Estimates, from a fitted model

Table. ML-estimated bandgap [eV].
MgC5IO5 = 4.1
Ag1.85Ni0.15HgSiS4 = 2.0
B0.1K0.9C2N3 = 4.5
LaCu3O5 = 1.2
In6Ag3Se10I = 1.3
La3.95Ga0.05FeSb2Se10 = 0.68
LiY0.4Tm0.6O2 = 6.0
Na2PtS3 = 1.5
C2/m Gd1.94Bi0.06O3 = 5.1
Ge0.9Si0.1O2 = 5.1
K2Si2Hg3O8 = 3.4
Gd2FeMoO6 = 0.69
Tl6Ba(TeS5)2 = 1.6
Ga1.99Hf0.01O3 = 5.0
Ca2CoBrO3 = 2.3
Sr0.7Ba0.3CrO3 = 0.8
Ba2BN2Cl = 3.5
Li2.2As0.3Se0.8 = 2.5
La2Mg0.94Cu0.06PtO6 = 2.0
La3Sb11Sr9Tm2 = 0.46
Li2PbSnS4 = 2.0
Cs2ZnAl9Se9 = 2.5
FeAg3H2F3 = 2.2
NiSi0.8Ge0.2O3 = 4.3